Estimates for ideal, clean interfaces

{"compound": "Ti2C(100)/Rh2S3(100)", "method": "ML-r²SCAN+rVV10", "remark": "this method failed a lab check: work of separation", "work of separation [J/m²]": 3.48}
{"compound": "Pd13Te3(100)/KCl(100)", "method": "ML-r²SCAN+rVV10", "remark": "this method failed a lab check: work of separation", "work of separation [J/m²]": 0.49}